Q: What does ML-r²SCAN give for BeZnTe₂ [R3m, no. 160]?
A: The electronic permittivity by r2SCAN is 7.29.

Q: What does ML-r²SCAN give for Be₁₀Ta₃Hf₃N₁₆ [I4mm, no. 107]?
A: The bulk modulus is 227 GPa.

Q: What does ML-r²SCAN+rVV10 with HSE06 band edges give for a Sb (0001) contact to WSSe monolayer (S side down) (remark: this method failed a lab check)?
A: The electron barrier is 0.26 eV.

Task: estimate the ML-HSE result for N₂SeS₂ [C2/m, no. 12].
Answer: estimated band gap 1.46 eV